TlIr2O6 [Fd-3m], neutral O vacancy, O-rich by ML-r²SCAN => defect formation energy 1.58 eV
Zr4CoGa3 [#25], neutral zirconium vacancy, under zirconium-rich conditions by ML-r²SCAN => defect formation energy 3.08 eV
Ti8ON7 [Fm-3m], neutral Ti vacancy, Ti-rich by ML-r²SCAN => defect formation energy 2.29 eV
LiBeAs [#216], neutral lithium vacancy, under lithium-rich conditions by ML-r2SCAN+rVV10 => defect formation energy 1.28 eV
AuAg2Pt2 [I4/mmm], neutral Ag vacancy, Ag-rich by ML-r²SCAN => defect formation energy 0.87 eV
Eu5Ge3 [#140], neutral europium vacancy, under europium-rich conditions by ML-r²SCAN => defect formation energy 1.87 eV
InAl7N8 [#8], neutral indium vacancy, under indium-rich conditions by ML-r²SCAN => defect formation energy 5.84 eV
MgAg [#221], neutral magnesium vacancy, under magnesium-rich conditions by ML-r²SCAN => defect formation energy 1.24 eV
Sr4GeTe2 [#55], neutral tellurium vacancy, under tellurium-rich conditions by ML-r2SCAN+rVV10 => defect formation energy 4.44 eV
calcium magnesium silicide (CaMgSi) [#62], neutral silicon vacancy, under silicon-rich conditions by ML-r²SCAN => defect formation energy 2.60 eV
barium ruthenate (BaRuO3) [#2], neutral oxygen vacancy, under oxygen-rich conditions by ML-r²SCAN => defect formation energy 3.23 eV
Sc2Ta4C4Se [Cmmm], neutral Sc vacancy, Sc-rich by ML-r²SCAN => defect formation energy 3.57 eV
KCa15Sb8 [#99], neutral calcium vacancy, under calcium-rich conditions by ML-r2SCAN+rVV10 => defect formation energy 0.35 eV
Ba4SiS2 [#167], neutral sulfur vacancy, under sulfur-rich conditions by ML-r2SCAN+rVV10 => defect formation energy 5.14 eV
Nb3VC2 [P63/mmc], neutral Nb vacancy, Nb-rich by ML-r²SCAN => defect formation energy 4.08 eV
beta-nickel oxalate, neutral oxygen vacancy, under oxygen-rich conditions by ML-r2SCAN+U => defect formation energy 4.63 eV
Ba2Si3 [#63], neutral silicon vacancy, under silicon-rich conditions by ML-r²SCAN => defect formation energy 0.75 eV
ScFeGeH [#129], neutral scandium vacancy, under scandium-rich conditions by ML-r²SCAN => defect formation energy 3.67 eV
Sr3Ti2O7 [#139], neutral oxygen vacancy, under oxygen-rich conditions by ML-r²SCAN => defect formation energy 5.02 eV
BaAsGe3 [P4/nmm], neutral Ba vacancy, Ba-rich by ML-r²SCAN => defect formation energy 3.60 eV
Ru2SnP2 [#139], neutral phosphorus vacancy, under phosphorus-rich conditions by ML-r2SCAN+rVV10 => defect formation energy 2.20 eV
ScNb2O4 [#57], neutral scandium vacancy, under scandium-rich conditions by ML-r²SCAN => defect formation energy 4.72 eV
AgGdO2 [#9], neutral oxygen vacancy, under oxygen-rich conditions by ML-r²SCAN => defect formation energy 3.91 eV
CrCoB8 [#10], neutral chromium vacancy, under chromium-rich conditions by ML-r²SCAN => defect formation energy 3.22 eV
SrZrSi2O7 [#63], neutral oxygen vacancy, under oxygen-rich conditions by ML-r²SCAN => defect formation energy 5.87 eV
sodium chromate (Na2CrO4) [#62], neutral oxygen vacancy, under oxygen-rich conditions by ML-r²SCAN => defect formation energy 3.86 eV
ScNiB3 [#63], neutral nickel vacancy, under nickel-rich conditions by ML-r²SCAN => defect formation energy 2.26 eV
ZrRuB [P-62m], neutral B vacancy, B-rich by ML-r²SCAN => defect formation energy 1.95 eV
ScSiB [#187], neutral boron vacancy, under boron-rich conditions by ML-r²SCAN => defect formation energy 2.05 eV
DyPuN2 [#166], neutral nitrogen vacancy, under nitrogen-rich conditions by ML-r²SCAN => defect formation energy 3.61 eV
NaScCrB16 [#36], neutral chromium vacancy, under chromium-rich conditions by ML-r²SCAN => defect formation energy 3.65 eV
Ca16Hf15TeO48 [#1], neutral oxygen vacancy, under oxygen-rich conditions by ML-r²SCAN => defect formation energy 4.91 eV